Estimates, from a fitted model

# ML-estimated thermal conductivity [W/(m K)]; ML-estimated enthalpy of formation [eV per atom]
Hg₂BiF₇ = 0.62, -1.88
R3m MoAgS₂ = 1.91, -0.62
Li₀.₈Tl₀.₂S = 1.34, -0.97
Gd4Fe2Si3O15 = 3.78, -3.22
Tl₂GeTe₄ = 0.407, -0.21
K₂FeO₄ = 1.97, -1.48
ZnP1.2SnAs0.8 = 3.29, -0.29
Fd-3m MgP2O4 = 5.1, -2.43
AgNb2S4 = 2.33, -1.01
Cs9LiTb3Br19 = 0.381, -2.17
Cs₂AgSb = 0.63, -0.45
Cmcm AsS₅ = 2.27, -0.04
LaAlS₃ = 1.66, -1.94
KNi₇N₃F₆ = 4.90, -1.28
Ba₂Zn₄Si₃ = 16.1, -0.35
CaRuBr6 = 0.88, -1.10
KBiSeO = 0.89, -1.13
KBe₄P₃ = 7.9, -0.51
NaSn₂I = 1.00, -0.53
AgTmSe₂ = 0.91, -1.34
Ca₄ErCo₃O₁₀ = 2.45, -2.54
AgSbO2 = 1.34, -0.99
Te₀.₉₅Se₀.₀₅ = 1.30, -0.02
Cd₀.₂₅Mg₀.₇₅O = 8.7, -2.62